ML estimates for possibly hypothetical materials

Task: estimate the ML-r2SCAN+rVV10 with HSE06 band edges result for a Se antisite on the Cd site in orthorhombic ordered Mg₀.₂₅Cd₀.₇₅Se in Amm2 (remark: further charges may be stable).
Answer: donor level (+/0) above E_v 0.58 eV

Q: What does ML-HSE06 give for Zr4TlO in Pmma?
A: The estimated E_gap is 0.00 eV.

Task: estimate the ML-r2SCAN with HSE06's shift result for HfO₂-ZrO₂-La₂O₃ glass (39.6 mol% ZrO₂ and 4.2 mol% La₂O₃, balance HfO₂) (remark: a learned potential made the glass; this method failed a lab check).
Answer: estimated Tauc gap 5.27 eV

Task: estimate the ML-r2SCAN result for K4BaSr7Re4O24 in P1.
Answer: static relative permittivity 16.4

Task: estimate the ML-r2SCAN result for crystalline HfZrN₂ on top of a-ZrO₂ (remark: a learned potential made the glass).
Answer: unrelaxed work of separation 2.41 J m⁻²

Q: What does ML-r2SCAN+rVV10 with HSE06 band edges give for Ce(001) on a NaTaO₃(001) substrate?
A: The Schottky barrier Φ_n is -0.05 eV.

Q: What does ML-r2SCAN give for rhombohedral ordered GdAgTe₀.₂₅S₁.₇₅ in R3̄m?
A: The shear elastic modulus is 20.1 GPa.

Q: What does ML-r2SCAN give for amorphous Zn52Sn26In22 oxide (remark: a learned potential made the glass)?
A: The ε(0) is 14.8.

Q: What does ML-r2SCAN give for orthorhombic N₅VWZr in Pnma?
A: The estimated E_gap is 1.12 eV.

Task: estimate the ML-r2SCAN result for monoclinic PdSr₃Zn in P2₁/m.
Answer: bulk modulus B_0 23.8 GPa

Task: estimate the ML-r2SCAN+rVV10 result for Zr₀.₄₁Hf₀.₃₂Ba₀.₂₇O₀.₇₁N₀.₆₈ glass (remark: a learned potential made the glass).
Answer: ΔE_f -2.54 eV atom⁻¹

Task: estimate the ML-r2SCAN+rVV10 result for NaNdSe2 in R-3m.
Answer: bulk modulus B_0 41.6 GPa

Q: What does ML-r2SCAN+rVV10 give for monoclinic KH₃C₆S₂O₄ in Cm?
A: The bulk modulus B_0 is 17.4 GPa.

Task: estimate the ML-r2SCAN result for RbPuF6 in R-3.
Answer: estimated E_gap 1.60 eV

Q: What does ML-r2SCAN with HSE06's shift give for La₂O₃-TiO₂-Nb₂O₅ glass (33.1 mol% La₂O₃ and 20.8 mol% Nb₂O₅, balance TiO₂) (remark: a learned potential made the glass; this method failed a lab check)?
A: The estimated Tauc gap is 4.50 eV.

Task: estimate the ML-HSE06 result for orthorhombic O₆RbSbW in Imma.
Answer: estimated E_gap 4.06 eV

Q: What does ML-r2SCAN+rVV10 give for BeSn3RuF4 in P-43m?
A: The estimated E_gap is 1.60 eV.

Q: What does ML-r2SCAN+rVV10 with HSE06 band edges give for Nb(110) on Ta2O5(100) (B-type pentoxide structure)?
A: The Schottky barrier Φ_n is 0.85 eV.

Q: What does ML-r2SCAN+rVV10 with HSE06 band edges give for I-42m Cu2ZnGeS4(001) on Pnma Sb2S3(100)?
A: The valence band offset E_v(Cu₂ZnGeS₄) − E_v(Sb₂S₃) is 0.92 eV.

Q: What does ML-r2SCAN+rVV10 give for Ta₂O₅-SiO₂-Al₂O₃ glass (29.7 mol% Ta₂O₅ and 15.2 mol% Al₂O₃, balance SiO₂) (remark: a learned potential made the glass)?
A: The density is 4.69 g/cm^3.

Q: What does ML-r2SCAN give for orthorhombic Ca₂Sr₁₀Tl in Fmmm?
A: The E_form is -0.06 eV atom⁻¹.

Q: What does ML-r2SCAN give for monoclinic K₂O₆P₂Sr (001) in C2/m (from the bulk band edges)?
A: The ionization potential (IP) is 4.26 eV.

Q: What does ML-r2SCAN give for monoclinic CsF₂NO₄S₂ in P2₁/c?
A: The electron effective mass m* is 0.64 m_e.

Task: estimate the ML-r2SCAN+rVV10 result for LiPF₂O₂ in bilayer form (remark: this method failed a lab check).
Answer: work of adhesion (W_ad) 0.177 J m⁻²

Task: estimate the ML-r2SCAN+rVV10 with HSE06 band edges result for In(101) on ZnTiO3(10−14) (ilmenite structure).
Answer: Schottky barrier Φ_n 0.98 eV

Q: What does ML-r2SCAN give for monoclinic B₂N₅Sc₄Zr₅ in Pc?
A: The E_form is -1.52 eV atom⁻¹.

Task: estimate the ML-r2SCAN+rVV10 result for hexagonal NH₄Mg(HCO₂)₃ in P6₃.
Answer: E_form -1.16 eV atom⁻¹

Q: What does ML-r2SCAN+U give for tetragonal K₂MgO₇V₂ in P4̄2₁m?
A: The electron effective mass m* is 19.9 m_e.

Q: What does ML-r2SCAN give for Zr7ScTiPdRh5 in P-3m1?
A: The E_form is -0.65 eV atom⁻¹.

Task: estimate the ML-HSE06 result for the (10-1) surface of Ca2SnSbAs in P21/m (from the bulk band edges).
Answer: ionization potential (IP) 3.93 eV

Q: What does ML-r2SCAN give for tetragonal Al₄HoTi₂ in I4/mmm?
A: The electron-phonon resistivity at 300 K is 38.5 micro-ohm cm.

Q: What does ML-r2SCAN+rVV10 give for trigonal Br₂Gd₂Ge in P3̄m1?
A: The effective mass of a hole (m*_h) is 1.21 m_e.